Surrogate-model predictions

ML-estimated HSE06 run on baddeleyite-type HfO₂, rhenium substitutional on hafnium paired with sodium at an interstitial site (remark: shallow levels aren't counted) finished: (-1/-2) CTL above the VBM = 5.39 eV
ML-predicted HSE06 run on monoclinic ZrO₂, tantalum substitutional on zirconium paired with a tantalum substitutional on zirconium finished: E_bind (Ta_Zr⁺¹ + Ta_Zr⁺¹ → (Ta_Zr-Ta_Zr)⁺², energy released on pairing) = -0.11 eV
estimated HSE06 run on Si in Fd-3m, In migration by the vacancy mechanism, diamond-cubic, on Si's site, paired with a vacancy of Si, charge +1 finished: migration barrier = 2.2 eV
ML-predicted HSE06 run on alpha-Al2O3 in R-3c, Te on O's site next to a vacancy of O finished: E_bind (Te_O⁰ + V_O⁻¹ → (Te_O-V_O)⁻¹, energy released on pairing) = 1.68 eV
ML-estimated HSE06 run on 3C-SiC in F-43m, chlorine substitutional on carbon paired with a sulfur substitutional on silicon (remark: shallow levels aren't counted) finished: (+3/+2) CTL below the CBM = 0.97 eV
estimated HSE06 run on argutite (GeO₂), hydrogen at an interstitial site paired with nitrogen at an interstitial site finished: E_bind (Hᵢ⁺¹ + Nᵢ⁰ → (Hᵢ-Nᵢ)⁺¹, energy released on pairing) = 0.75 eV
ML-estimated HSE06 run on β-Si₃N₄, calcium substitutional on silicon paired with an oxygen substitutional on nitrogen finished: E_bind (neutral defects, energy released on pairing) = 5.15 eV
ML-estimated HSE06 run on β-Ga₂O₃, silver substitutional on gallium paired with a lithium substitutional on gallium (remark: shallow levels aren't counted) finished: (+1/0) CTL above the VBM = 0.92 eV
estimated HSE06 run on ZrHfO₄ in Pc, indium substitutional on zirconium paired with an indium substitutional on zirconium, ordered alloy finished: E_bind (In_Zr⁰ + In_Zr⁰ → (In_Zr-In_Zr)⁰, energy released on pairing) = 0.92 eV
ML-estimated HSE06 run on wurtzite AlN, barium substitutional on aluminum paired with a hafnium substitutional on aluminum (remark: shallow levels aren't counted) finished: (+2/+1) CTL above the VBM = 0.65 eV